At the ML-r²SCAN+rVV10 level, amorphous Hf69La31 oxynitride with 47% N (remark: a learned potential made the glass) shows a density of 8.60 g cm⁻³.
According to ML-r²SCAN+rVV10, amorphous Ta63Mg37 oxide (remark: a learned potential made the glass) has a density of 6.82 g cm⁻³.
At the ML-r²SCAN+rVV10 level, melt-quenched amorphous 56Ga2O3·44Sc2O3 (remark: a learned potential made the glass) shows a density of 4.59 g cm⁻³.
According to ML-r²SCAN+rVV10, melt-quenched amorphous 54.6La2O3·26.9B2O3·14.8TeO2·3.7Li2O (remark: a learned potential made the glass) has a density of 5.46 g cm⁻³.
At the ML-r²SCAN+rVV10 level, melt-quenched amorphous 57ZrO2·34SiO2·9HfO2 (remark: a learned potential made the glass) shows a density of 4.72 g cm⁻³.
According to ML-r²SCAN, a-Ta58Ti22Si20 (remark: a learned potential made the glass) has a density of 11.84 g cm⁻³.
According to ML-r²SCAN+rVV10, melt-quenched amorphous W26Sb7Se67 (remark: a learned potential made the glass) has a density of 6.56 g cm⁻³.
According to ML-r²SCAN+rVV10, melt-quenched amorphous 62.5SiO2·13.1La2O3·11.9B2O3·12.5BaO (remark: a learned potential made the glass) has a density of 3.70 g cm⁻³.
At the ML-r²SCAN+rVV10 level, melt-quenched amorphous 30.7Ta2O5·58.8ZnO·10.5ZrO2 (remark: a learned potential made the glass) shows a density of 7.05 g cm⁻³.
At the ML-r²SCAN level, amorphous W75Fe17Si8 (remark: a learned potential made the glass) shows a density of 16.32 g cm⁻³.
According to ML-r²SCAN+rVV10, amorphous Si56Fe44 oxynitride with 17% N (remark: a learned potential made the glass) has a density of 3.38 g cm⁻³.
At the ML-r²SCAN+rVV10 level, amorphous Al51Si42La7 oxide (remark: a learned potential made the glass) shows a density of 3.00 g cm⁻³.